These calculated values have been blurred a little, so none is exact

compound	symmetry	system	method	remark	result
α-GaN	-	Fe on Ga's site next to interstitial Li	approximate HSE06	-	neutral-state association energy 1.37 eV
cubic GaAs	-	one B atom in place of a host Ga atom with As at a site normally held by Ga as its nearest neighbour	approximate HSE06	-	fixed-charge binding energy for As_Ga(+2) + B_Ga(0) → As_Ga–B_Ga(+2) 0.26 eV
β-Ga2O3	-	N on O's site next to Si on Ga's site	approximate HSE06	-	charge-conserving binding energy for N_O(-1) + Si_Ga(+1) → N_O–Si_Ga(0) 0.65 eV
InGaZnO4	P2/m	vacancy of In next to a vacancy of O, an ordered alloy	approximate HSE06	-	binding energy associated with v_In(-2) + v_O(+2) → v_In–v_O(0) 1.95 eV
4H-SiC	-	O on C's site next to P on Si's site	approximate HSE06	-	binding energy with pair and constituents neutral 1.84 eV
germanium	-	extra, interstitial H atom paired with a H atom at an interstitial site	approximate HSE06	-	fixed-charge binding energy for H_i(-1) + H_i(+1) → H_i–H_i(0) 2.1 eV
monoclinic ZrO2	-	strontium on the zirconium site beside a fluorine atom occupying an oxygen site	approximate HSE06	the host may rearrange around Sr_Zr(0)	binding energy, neutral complex from neutral partners 4.18 eV
monoclinic HfO2	-	oxygen vacancy beside scandium on the hafnium site	approximate HSE06	-	binding energy associated with Sc_Hf(-1) + v_O(0) → Sc_Hf–v_O(-1) 0.45 eV
rutile GeO2	-	extra, interstitial H atom paired with a H atom at an interstitial site	approximate HSE06	-	fixed-charge binding energy for H_i(+1) + H_i(+1) → H_i–H_i(+2) -0.07 eV
α-Al2O3	-	complex of the Cl_O substitutional defect and a single F atom replacing O at nearest-neighbour separation	approximate HSE06	-	binding energy (positive if they attract) (Cl_O(+1) + F_O(-1) → Cl_O–F_O(0)) 1.21 eV
silicon	-	single Sb atom replacing Si with the Sn-on-Si substitution as its nearest neighbour	approximate HSE06	-	binding energy, neutral complex from neutral partners -0.62 eV
alpha-quartz SiO2	-	F on O's site next to Ge on Si's site	approximate HSE06	-	energy released by the reaction F_O(+1) + Ge_Si(0) → F_O–Ge_Si(+1) 0.31 eV
HfSiO4	I41/amd	H_i interstitial beside a vacant Si site	approximate HSE06	v_Si(-4) may not be converged; v_Si can rearrange into a lower defect	energy gain upon v_Si(-4) + H_i(+1) → v_Si–H_i(-3) 3.77 eV